Estimates for ideal, clean interfaces

| Crystal | Theory | Remark | Ideal work of separation (W_sep) [J m⁻²] |
|---|---|---|---|
| Fm-3m La(100) on I4/mcm W2B(211) | ML-predicted r2SCAN+rVV10 | - | 3.41 |
| bcc Mo(100)/hexagonal Hf5Al3N(10-10) | ML-predicted r2SCAN+rVV10 | - | 4.4 |
| P63/mmc Cd(0001) on Pm-3m CoGa(110) | ML-predicted r2SCAN+rVV10 | - | 1.83 |
| fcc Au(100)/cubic Ag3PO4(100) | ML-predicted r2SCAN+rVV10 | this method failed a lab check: work of separation | 1.41 |
| tetragonal Cu2ZnSnSe4(001)/tetragonal ZnSnP2(100) | ML-predicted r2SCAN+rVV10 | - | 0.65 |
| rhombohedral RbLuS2(0001)/trigonal MgBr2(0001) | ML-predicted r2SCAN+rVV10 | - | 0.21 |
| hexagonal TiB2(0001)/L12 ThRh3(111) | ML-predicted r2SCAN+rVV10 | - | 5.5 |
| cubic VN(100)/cubic MgPd(111) | ML-predicted r2SCAN+rVV10 | - | 1.77 |
| cubic ZrIr3(111)/tetragonal TaTe4(100) | ML-predicted r2SCAN+rVV10 | - | 1.92 |
| orthorhombic Ni2Ge(001)/trigonal Er2O2Se(01-11) | ML-predicted r2SCAN+rVV10 | this method failed a lab check: work of separation | 1.5 |
| tetragonal CuGaSe2(110)/cubic TlBr(110) | ML-predicted r2SCAN+rVV10 | - | 0.45 |
| hexagonal MoN(11-20)/cubic V3Si(111) | ML-predicted r2SCAN+rVV10 | - | 4.61 |